Predictions of a model fitted to DFT for known or invented materials (not first-principles results)

Zr9SnTe17 in P3m1, neutral Te vacancy, Te-rich; ML-r2SCAN meta-GGA; defect formation enthalpy ΔHf: 2.59 eV
monoclinic K2ZrCl4Br2 in #12; ML-r2SCAN+rVV10; electron effective mass: 2.30 m_e
BaLaCuTeSeS in Pnma; ML-r2SCAN+rVV10; formation energy: -1.81 eV/atom
rhombohedral Sc8GeSe3S4 in #166; ML-HSE06 hybrid DFT; estimated energy gap: 0.00 eV
hexagonal BaAs in #187; ML-DFT (PBEsol); shear elastic modulus: 16.8 GPa
1L-phosphorene supported on arsenic(0001); ML-r2SCAN+rVV10; work of separation without relaxation: 0.31 J m⁻²
monoclinic LiNdP4O12 in #15, temperature: 300 K; ML-r2SCAN meta-GGA; κ_lat without phonon-isotope scattering: 2.97 W/mK
rhombohedral Mg3SnGe3B6O18 in #167; ML-r2SCAN meta-GGA; high-frequency relative permittivity: 3.36
Pb5S6O4 in Pa-3, (111) surface; ML-r2SCAN+rVV10; ionization potential (IP): 4.99 eV
Tm2S3 in Imm2; ML-r2SCAN meta-GGA; high-frequency dielectric constant ε∞ (r2SCAN): 5.74
CeRuGe5 in C2/m, (001) surface; ML-r2SCAN meta-GGA; work function Φ: 4.41 eV
monoclinic Pd3MnO5 in #11; ML-r2SCAN meta-GGA; formation energy: -0.96 eV/atom
orthorhombic ordered LaAlSe1.5S1.5 in #17, V(S); ML-HSE06 hybrid DFT (remark: further charges may be stable); (0/+1) defect level above the top of the valence band: 1.87 eV
Ir with S in solid solution (550 K); ML-r2SCAN meta-GGA; intergranular segregation free energy: -1.88 eV
monoclinic Cs3Cd2US6 in #12; ML-HSE06 hybrid DFT; estimated energy gap: 2.64 eV
(01-1)-oriented triclinic Au2RaF8 surface in #2; ML-r2SCAN+rVV10; E_surf: 0.32 J m⁻²
tetragonal Sc4MgFe2Ni in #139; ML-r2SCAN meta-GGA; estimated energy gap: 0.00 eV
cubic cobalt monosilicide (100) deposited on monoclinic bismuth oxide (010); ML-r2SCAN+rVV10 with HSE06 band edges (remark: this method failed a lab check); electron injection barrier: 0.99 eV
In0.4375Ga0.5625As0.6875P0.3125/Zn0.8125Cd0.1875S0.75Te0.25 heterojunction (substrate: AlP(001)); ML-HSE06 with spin–orbit coupling (remark: this method failed a lab check); barrier height for electrons going from In0.4375Ga0.5625As0.6875P0.3125 to Zn0.8125Cd0.1875S0.75Te0.25: 0.15 eV
monolayer ZrSe3 on WSi2(110); ML-r2SCAN+rVV10 with HSE06 band edges (remark: this method failed a lab check); electron injection barrier: 0.28 eV
Mg5Tl3In6Ga6Sn3 in P4/mbm; ML-r2SCAN meta-GGA; plasma energy ħω_p: 5.65 eV
Li2GeO3 in Cmc21, C on O's site, in the growth that favours it most; ML-r2SCAN with HSE06 band edges (remark: further charges may be stable); midgap formation energy: 4.46 eV
iridium monosilicide contact on N-terminated diamond(111); ML-r2SCAN with HSE06 band edges (remark: this method failed a lab check); electron injection barrier: 1.26 eV
amorphous (SiO2)0.793(Y2O3)0.092(Ta2O5)0.057(TiO2)0.057; ML-r2SCAN meta-GGA (remark: a learned potential made the glass); energy of formation (E_form): -3.06 eV/atom